Estimates for ideal, clean interfaces

B(01-12) deposited on K2SnCl6(100) was studied in surrogate r2SCAN+rVV10, where its work of separation per unit area equals 0.5 J/m2. Within surrogate r2SCAN+rVV10, TiRu(100) deposited on BaNb4O6(001) is found to have a work of separation per unit area of 3.8 J/m2.